Estimates for ideal, clean interfaces

According to estimated r2SCAN+rVV10, Ta2GaC(0001) [P63/mmc] on top of tungsten diselenide (0001) [P63/mmc] (remark: this method failed a lab check: work of separation) has a work of separation of 1.19 J/m².
According to estimated r2SCAN+rVV10, Nb4N5(001) [I4/m] on top of ThGe(100) [Fm-3m] has a work of separation of 1.55 J/m².
According to estimated r2SCAN+rVV10, VIr3(100) [Pm-3m] on top of La2BiO2(101) [I4/mmm] has a work of separation of 2.77 J/m².
According to estimated r2SCAN+rVV10, V2GaC(0001) [P63/mmc] on top of cobalt(110) [Fm-3m] has a work of separation of 5.39 J/m².
According to estimated r2SCAN+rVV10, NbAu2(10-11) [P6/mmm] on top of Na2PtO2(010) [Immm] (remark: this method failed a lab check: work of separation) has a work of separation of 1.53 J/m².
According to estimated r2SCAN+rVV10, hafnium dihydride (112) [I4/mmm] on top of silver oxide (100) [Pn-3m] (remark: this method failed a lab check: work of separation) has a work of separation of 3.97 J/m².
At the estimated r2SCAN+rVV10 level, aluminum(100) [Fm-3m] on top of V3Ge(111) [Pm-3n] shows a work of separation of 3.4 J/m².
At the estimated r2SCAN+rVV10 level, bismuth oxyselenide (101) [I4/mmm] on top of gallium selenide (0001) [P-6m2] shows a work of separation of 0.29 J/m².
At the estimated r2SCAN+rVV10 level, ZrW2(111) [Fd-3m] on top of erbium(10-10) [P63/mmc] shows a work of separation of 3.89 J/m².
According to estimated r2SCAN+rVV10, Pt3Ge2(101) [Pnma] on top of tungsten(110) [Im-3m] has a work of separation of 3.96 J/m².
According to estimated r2SCAN+rVV10, magnesium tungstate (110) [P2/c] on top of RuIn3(101) [P42/mnm] has a work of separation of 0.95 J/m².
At the estimated r2SCAN+rVV10 level, P4/mmm NbIr(101) on Pnma TiSi(001) shows a work of separation of 3.84 J/m².
At the estimated r2SCAN+rVV10 level, Pd2B(101) [Pnnm] on top of Cu3Al(100) [Pmmn] shows a work of separation of 2.87 J/m².
According to estimated r2SCAN+rVV10, cadmium(10-11) [P63/mmc] on top of zinc monoantimonide (001) [Pbca] (remark: this method failed a lab check: work of separation) has a work of separation of 0.88 J/m².
According to estimated r2SCAN+rVV10, gadolinium antimonide (100) [Fm-3m] on top of HgCdTe2(112) [P-4m2] [zincblende (110)] (remark: this method failed a lab check: work of separation) has a work of separation of 0.67 J/m².
At the estimated r2SCAN+rVV10 level, cobalt(0001) [P63/mmc] on top of TaRuSb(110) [F-43m] (remark: this method failed a lab check: work of separation) shows a work of separation of 3.81 J/m².